According to ML-r2SCAN+rVV10, amorphous silicon calcium oxynitride (Si0.83Ca0.17O0.261N1.046) (remark: a learned potential made the glass) has a Young's modulus of 180 GPa.

At the ML-HSE level, AlAs3CdGe (P222_1, no. 17) shows an estimated band gap of 0.99 eV.

At the ML-r²SCAN level, the (133) surface of Ca2InRh4B4 (Fmmm) shows a work function of 3.89 eV.

At the ML-HSE level, the (001) surface of La4In2S9 (Pnma) (from the bulk band edges) shows an ionization potential of 5.78 eV.

At the ML-r²SCAN level, the (10-10) surface of LaInO3 (P63/mmc) shows an ionization potential of 5.42 eV.

According to ML-r²SCAN, the Mg2Au/AlGaAs2 (001) interface has an interface energy of 0.48 J/m².

At the ML-r²SCAN level, AlInMn2Ti4 (P-4m2, no. 115) shows an energy of formation of -0.24 eV per atom.

At the ML-r²SCAN level, Zr4Ga2S (C2/m) shows a shear modulus of 63 GPa.